{"formula": "Mn2Ni9Ag", "sg": "P4/mmm", "xc": "ML-DFT-r2SCAN", "transverse contraction ratio": 0.295}
{"formula": "GaIrScY", "sg": "No. 216", "xc": "ML-DFT-r2SCAN", "transverse contraction ratio": 0.361}
{"formula": "In2Ta2Zr", "sg": "No. 139", "xc": "ML-DFT-r2SCAN", "transverse contraction ratio": 0.326}
{"formula": "PtNaW3N", "sg": "No. 198", "xc": "ML-DFT-r2SCAN", "transverse contraction ratio": 0.312}
{"formula": "Gd3Y5O12", "sg": "P1", "xc": "ML-DFT-r2SCAN", "transverse contraction ratio": 0.312}
{"formula": "IrFe3Sn4", "sg": "No. 123", "xc": "ML-DFT-r2SCAN", "transverse contraction ratio": 0.315}
{"formula": "Mg3Nd5Sb5As4", "sg": "No. 8", "xc": "ML-r2SCAN+rVV10", "transverse contraction ratio": 0.247}
{"formula": "Nb3BiP6O24", "sg": "R3", "xc": "ML-DFT-r2SCAN", "transverse contraction ratio": 0.242}
{"formula": "MnMgP4O12", "sg": "No. 15", "xc": "ML-r2SCAN+U", "transverse contraction ratio": 0.247}
{"formula": "HfOsSi4", "sg": "No. 38", "xc": "ML-DFT-r2SCAN", "transverse contraction ratio": 0.230}
{"formula": "WNiB2", "sg": "Amm2", "xc": "ML-DFT-r2SCAN", "transverse contraction ratio": 0.271}
{"formula": "BaN3B", "sg": "No. 12", "xc": "ML-DFT-r2SCAN", "transverse contraction ratio": 0.331}
{"formula": "Ag6Sr12In", "sg": "No. 204", "xc": "ML-DFT-r2SCAN", "transverse contraction ratio": 0.295}
{"formula": "PdCoCaGe2", "sg": "No. 119", "xc": "ML-DFT-r2SCAN", "transverse contraction ratio": 0.275}
{"formula": "Ni7CaB4", "sg": "No. 155", "xc": "ML-DFT-r2SCAN", "transverse contraction ratio": 0.309}
{"formula": "Mg2Ga4Ni3IrPd2", "sg": "I4/mmm", "xc": "ML-DFT-r2SCAN", "transverse contraction ratio": 0.351}
{"formula": "Fe4Al2TiCa4N", "sg": "No. 164", "xc": "ML-DFT-r2SCAN", "transverse contraction ratio": 0.247}
{"formula": "C9H6O8Pb2", "sg": "No. 2", "xc": "ML-r2SCAN+rVV10", "transverse contraction ratio": 0.297}
{"formula": "Ga6CoFe", "sg": "No. 65", "xc": "ML-DFT-r2SCAN", "transverse contraction ratio": 0.252}
{"formula": "RhCo2V", "sg": "No. 123", "xc": "ML-DFT-r2SCAN", "transverse contraction ratio": 0.265}
{"formula": "Mg4Sc10Ti3Ag5Ir6", "sg": "P4/mmm", "xc": "ML-DFT-r2SCAN", "transverse contraction ratio": 0.306}
{"formula": "Ba4Rh2NbZn", "sg": "P-6m2", "xc": "ML-r2SCAN+rVV10", "transverse contraction ratio": 0.379}
{"formula": "Al2Fe6Cu3RhF24", "sg": "P1", "xc": "ML-DFT-r2SCAN", "transverse contraction ratio": 0.366}
{"formula": "TbTe2", "sg": "P4/nmm", "xc": "ML-r2SCAN+rVV10", "transverse contraction ratio": 0.301}